Machine-learning estimates, not calculations

The complex formed by substitutional Mg on the Hf site and substitutional Te on the O site (MgHf–TeO) in orthorhombic hafnium(IV) oxide (space group Pca21) was studied in ML-HSE06, where its binding energy (positive if they attract) (Fermi level at mid-gap) equals 0.79 eV.
Within estimated HSE06, an interstitial H atom paired with a Mn-for-C substitution in 3C-carborundum (space group F-43m) is found to have a binding energy (positive if they attract) (Mn_C(+1) + H_i(-1) → Mn_C–H_i(0)) of 1.6 eV.
Cl on O's site next to Sn on Al's site in alpha-Al2O3 (space group R-3c) was studied in ML-estimated HSE06, where its binding energy (positive if they attract) (Cl_O(-1) + Sn_Al(-1) → Cl_O–Sn_Al(-2)) equals 1.06 eV.